Neural-network predictions for known or invented materials (not calculations).

We ran ML-r2SCAN on Mg4Au in I4mm and found that its predicted energy band gap is 0.0 eV.
We ran ML-HSE06 on CaLaAgSe3 in Cmcm and found that its predicted energy band gap is 2.3 eV.